Neural-network predictions for possibly hypothetical materials (not first-principles results).

Calculations on a Zn-on-Rb antisite in ordered Cs0.75Rb0.25ZnGaTe0.75S2.25 (space group P2_1, No. 4) (at the defect's most favorable μ limit) with ML-r²SCAN+rVV10 with HSE06 band edges (remark: further charges may be stable) yield an energy of defect formation with the Fermi level at the gap centre of 1.65 eV.

Calculations on SrV2TeO8 (space group C2/m) with ML-HSE06 yield an estimated bandgap of 2.71 eV.